formula  symmetry  method  elastic constant (C12) [GPa]
Ag2ZnGeTe4  I-42m, No. 121  ML-r2SCAN+rVV10  42
GdCr4Al8  I4/mmm  ML-DFT (r2SCAN)  31
SrLi2LuCu3Se5  P-1, No. 2  ML-DFT (r2SCAN)  34
Mg5V2ZnSb4C  C2/m, No. 12  ML-DFT (r2SCAN)  37
La12Ta6Mn4Ga7Sn2  C2/m, No. 12  ML-DFT (r2SCAN)  43
HfGaAl2  I4/mmm, No. 139  ML-DFT (r2SCAN)  99
Sr3Pt7In2  R-3m, No. 166  ML-DFT (r2SCAN)  85
TaGa3  Imm2, No. 44  ML-DFT (r2SCAN)  84
YPb4S8  R-3m, No. 166  ML-DFT (r2SCAN)  37
Ti5TaPt4  P4/mmm, No. 123  ML-DFT (r2SCAN)  120
Sb5MoRu4  P4/mmm  ML-DFT (r2SCAN)  99
Y17MnGa5HfO36  Cm, No. 8  ML-DFT (r2SCAN)  111
Fe3UO6Br3  P63/m, No. 176  ML-DFT (r2SCAN)  33
Rh3Al7  C2/m  ML-DFT (r2SCAN)  109
YMnCoAgF9  P21/m  ML-r2SCAN+U  50
Ce2CuIn3  Cm, No. 8  ML-DFT (r2SCAN)  39
Ba2Ni(AsO4)2  P21/c  ML-r2SCAN+U  45
RuPd4Pt5  P4/mmm, No. 123  ML-DFT (r2SCAN)  158
CuMn2(AsS4)2  P-1  ML-r2SCAN+U  18
La3AlCa  Pm-3m, No. 221  ML-DFT (r2SCAN)  19
ZnWRh6  P4/mmm, No. 123  ML-DFT (r2SCAN)  172
Dy2Mn3Sb3O14  C2/m, No. 12  ML-r2SCAN+U  112
Sr2PdSn6  P1, No. 1  ML-DFT (r2SCAN)  32
Ba2NiPtO6  Pmn21  ML-r2SCAN+U  52